These calculated values have been blurred a little, so none is exact

[approximate HSE06] monoclinic HfO2 (P21/c), nearest-neighbor pair of a Hf vacancy and Ti in place of one Hf atom (remark: Ti_Hf–v_Hf(-4) may not be converged; Ti_Hf–v_Hf can rearrange into a lower defect; v_Hf(-4) may not be converged): binding energy for Ti_Hf(0) + v_Hf(-4) → Ti_Hf–v_Hf(-4) = 0.49 eV